ML-r2SCAN meta-GGA gives MnIr₆RuPt₃Rh₃ in Cm, #8 a bulk modulus B0 of 305 GPa.